# Estimates from a network trained on simulations for materials that may not exist (not simulated directly)

P212121 KAs(001) on Fm-3m CdF2(110); ML-r²SCAN+rVV10; shortest distance across 2.50 Å
Au4Ni3V3Ba2 in Pmmm, no. 47; ML-DFT (r2SCAN); interband ε2 (5 eV) 5.90
BeCdSi2P4 in I-4, In on Be's site; ML-DD-RSH-CAM (remark: further charges may be stable); transition level below conduction band (+1/0) 0.03 eV
Mo3TaZr2 in R-3m, no. 166; ML-DFT (r2SCAN); reflectance (550 nm) 63.6 %
P4/mmm TiAl(001) on I-42d MgGeAs2(101); ML-r²SCAN+rVV10; shortest distance across 2.48 Å
YF3 in Pm-3m, no. 221; ML-DFT (r2SCAN); mean longitudinal polar phonon 50.9 meV
Ir3NbTi4 in P31m, no. 157; ML-DFT (r2SCAN); reflectance (650 nm) 61.3 %
TiNa2KF7 in P4/mbm, no. 127; ML-r²SCAN shifted to the HSE06 gap; refractive index at 589 nm (along c) 1.46
YSn6Se8 in Fm-3m, no. 225; ML-r²SCAN+rVV10; elastic constant (C11) 93 GPa
CdEu3SrP3S11 in P2_1/c, no. 14; ML-r²SCAN+rVV10; mean sound speed 2.44 km/s
CrMo3Si4 in Amm2, no. 38; ML-DFT (r2SCAN); least unscreened plasma energy over polarisations 2.03 eV
Ag2TiO4 in I4_1/a, no. 88; ML-DFT (r2SCAN); elastic constant (C11) 234 GPa